Compound, Space group, Case, Method, Remark, Result
Bi2CdO4, I41/amd, -, ML-DFT (r2SCAN), -, "Tr(κL)/3 of the isotopically pure material at 300 K (BTE, r2SCAN functional) 2.44 W/(m K)"
Sc, P6/mmm, dilute P solute, ML-DFT (r2SCAN), -, enthalpy of solution from the pure element -2.44 eV
"Ccce AuSn4(001) on P-3m1 SrMg2As2(10-11), fit 3", -, -, ML-r²SCAN+rVV10 with HSE06 band edges, this method failed a lab check, electron injection barrier 1.10 eV
MgGeTe2, R-3m, "interstitial lithium atom (Li_i), in the growth that favours it most", ML-r²SCAN+rVV10 with HSE06 band edges, further charges may be stable, formation energy (EF = Eg/2) 0.79 eV
amorphous Y16Zn19Ge13Se39Ga13, -, -, an ML model of a learned potential, -, mass density ρm 4.77 g/cm3
Al3O3N, R-3m, titanium incorporated on the aluminum sublattice (TiAl), ML-r²SCAN with HSE06 band edges, further charges may be stable, E(+/0) - E_VBM 3.56 eV
In0.125Al0.625Ga0.25N/ZnO heterojunction grown on Al0.5625Ga0.4375N(0001), -, -, ML-HSE06 with spin–orbit coupling, this method failed a lab check, ΔEc (ZnO relative to In0.125Al0.625Ga0.25N) -0.71 eV
BiSc0.5In0.5O3/Ca0.5Pb0.5Hf0.75Ti0.25O3 heterojunction grown on KNbO3(001), -, -, an ML model of a dielectric-dependent hybrid with spin–orbit coupling, this method failed a lab check, ΔEv (BiSc0.5In0.5O3 relative to Ca0.5Pb0.5Hf0.75Ti0.25O3) -0.24 eV
beta-Ta3Ge(001) surface, -, -, ML-DFT (r2SCAN), -, surface energy per unit area 2.58 J m-2
GaNH2(21-30) surface, P3m1, -, ML-DFT (r2SCAN), -, surface energy per unit area 0.70 J m-2
BaSrHfZrO6, P21, -, ML-DFT (r2SCAN), -, hole effective mass 3.21 m_0
Sb(0001) deposited on scheelite-structured LiYF4(112), -, -, ML-r²SCAN+rVV10, this method failed a lab check, ideal work of separation 0.20 J m-2
ZnBiRu2Pt2Rh2, P-3m1, -, ML-r²SCAN+rVV10, -, bulk modulus K 200 GPa
PdCaCl6, C2/m, -, ML-r²SCAN+rVV10, -, effective mass of electrons 1.88 m_0
TaTi3NbGeO12, Cc, -, ML-r²SCAN+U, -, predicted band-gap energy 2.11 eV
rhombohedral BaNiF6(11-20)/tetragonal BaTiO3(100) heterojunction, -, -, ML-r²SCAN+rVV10 with HSE06 band edges, -, ΔEv (BaNiF6 relative to BaTiO3) -2.53 eV